Estimates from a network trained on simulations for materials that may not exist (not first-principles results).

ML-DFT (r2SCAN) run on V₃N₄Si (#123) finished: electron-phonon resistivity at 300 K = 37.9 μΩ·cm
ML-r2SCAN+rVV10 run on C₁₈H₁₄ClN₃ (#9), (010) surface plane, from the bulk band edges finished: ionisation energy = 5.27 eV
ML-hybrid DFT (HSE06) run on melt-quenched amorphous Si₀.₇₉Ta₀.₂₁O₂.₁₀₅ (remark: a learned potential made the glass) finished: predicted electronic gap counting tail states = 5.49 eV
ML-r2SCAN with HSE06 band edges run on Ni₄Li₂O₅ (#186), oxygen vacancy, under the most favorable growth conditions for the defect (remark: further charges may be stable) finished: defect formation energy with EF halfway between the VBM and CBM = 1.73 eV
ML-hybrid DFT (HSE06) run on MnCeF₆ (#12) finished: predicted band gap = 1.79 eV
ML-DFT (r2SCAN) run on KYb2Cl5 (C2/c) finished: heat of formation = -2.56 eV/atom
ML-hybrid DFT (HSE06) run on amorphous As39Sb24Ge12S25 (remark: a learned potential made the glass) finished: predicted bandgap without tail states = 1.61 eV
ML-r2SCAN+U run on MgCdHgB2O6 (Cmmm) finished: bulk modulus B0 = 124 GPa
ML-DFT (r2SCAN) run on Sr4GdO(BO3)3 (Cm), Sr and Gd on each other's sites, charge: 0 finished: formation energy of a close antisite pair = 0.74 eV
ML-r2SCAN with HSE06 band edges run on RhSi contact on F-terminated diamond(110) (remark: this method failed a lab check) finished: ΦBn = 1.02 eV
ML-DFT (r2SCAN) run on PdZn₂O₄ (#91), temperature: 300 finished: direction-averaged phonon thermal conductivity of the isotopically pure crystal at 300 K from the Boltzmann transport equation with r2SCAN = 18.3 W/(m K)
ML-r2SCAN with hybrid band edges run on amorphous La0.5Ba0.5O0.91N0.23 on GaN (remark: a learned potential made the glass; this method failed a lab check) finished: conduction band offset (CBO, barrier for electrons) = 0.32 eV